To the reader: each result here is what a machine-learned model estimates the named functional would give, not a calculation or measurement. Some random noise has been added.

When Pd at an interstitial site as a nearest neighbour of Sc substituting for Cu in Cu2O (Pn-3m) is treated with ML-estimated HSE06, the pair dissociation energy (energy needed to split the neutral pair into isolated neutral defects) is 1.5 eV.
For the defect-pair binding energy (all species neutral, positive for attraction) of the Ca-on-Si substitution directly beside S substituting for O in ZrSiO4 (I41/amd), ML-estimated HSE06 yields about 3.1 eV.
Here the segregation energy (dopant energy at the best interface site minus that inside the semiconductor) for an extra Al atom between lattice sites sitting between the VGe2 (CrSi2 type) film and the Ge(110) surface (remark: an idealized interface) is given by ML-estimated r2SCAN as -3.3 eV.
For Mo(110)/rhombohedral perovskite-type LaAlO3(10-14) with 4.9e14 H atoms per square centimetre between film and substrate (remark: not checked against measurements), ML-estimated r2SCAN gives the relaxed work of separation (cost per unit area of detaching the film, with the impurity on the more favourable face) as 1.2 J/m².
For the nearest-neighbour pair of the Na_i defect and interstitial Nb in germanium, the neutral-pair binding energy expected from ML-estimated HSE06 is about 0.8 eV.
Question: For Bi on the Ge sublattice paired with Te at a site normally held by Ge at nearest-neighbour distance in germanium (remark: all defects neutral), what is the pairwise binding energy in ML-estimated HSE06? Answer: 0.5 eV.
In ML-estimated r2SCAN, the relaxed separation energy per unit area associated with the Sr(111)/Ta2C(01-11) (anti-CdI2 structure) interface after the addition of 9.3 P atoms per square nanometre (remark: not checked against measurements) is about 2.1 J/m2.
For CaGe (CrB type) on Si(001) with the B_i defect at the interface (remark: an idealized interface), the ML-estimated r2SCAN segregation energy (best interface site versus semiconductor bulk, negative values favour pile-up) is -2.77 eV.
Estimated interfacial segregation energy for the amorphous Hf0.7Ga0.3O1.85/SiGe3(001) interface with B at a site normally held by Si (remark: an idealized interface; a learned potential made the glass) (ML-estimated r2SCAN): -0.7 eV.
We consider rutile GeO2 containing the S interstitial and substitutional B on the Ge site as nearest neighbours (remark: all defects neutral), for which the ML-estimated HSE06 binding energy is 4.21 eV.
Result for the S_Si substitutional defect placed at the Ti3Rh5-on-SiGe(001) interface (remark: an idealized interface), ML-estimated r2SCAN level, bulk-to-interface transfer energy (dopant energy at the best interface site minus that in the semiconductor): -2.2 eV.
Here the pairing energy (isolated neutral defects minus neutral pair, positive if bound) for the Fe_i defect and substitutional Cr in adjacent positions in the silicon lattice is given by ML-estimated HSE06 as about 2.2 eV.
Using ML-estimated HSE06, we find that the defect-defect binding energy for the 1NN complex of a single Ag interstitial with a substitutional Be atom in C (remark: all defects neutral) is 10.07 eV.
The short answer is that the ML-estimated HSE06 binding energy (separated minus paired, all defects neutral) for the Pd_i defect paired with the Nb interstitial at nearest-neighbour distance in ZnS (F-43m) is about 1.6 eV.
Q: What is the ML-estimated r2SCAN+rVV10 relaxed separation energy per unit area for Cu3Au(111)/rutile-type IrO2(110) with 10.0 S atoms per square nanometre between film and substrate (remark: this method has passed no lab check, and failed one on pairs that react)? A: about 1.53 J/m².
Question: For the dopant-decorated vacancy Se2V in Ge (Fd-3m) after capturing a single Fe interstitial, what is the capture energy (drop in energy on adding one neutral interstitial to the neutral cluster) in ML-estimated HSE06? Answer: 2.7 eV.
The ML-estimated r2SCAN functional places the interfacial segregation energy for a single Pd interstitial at the interface that Si(001) forms with amorphous Zn0.7Zr0.3O1.3 (remark: an idealized interface; a learned potential made the glass) at about -0.96 eV.
Evaluating the interfacial dopant segregation energy for a substitutional Be atom at the Ti3Ga/Si(111) interface (remark: an idealized interface) with ML-estimated r2SCAN gives about -1.7 eV.
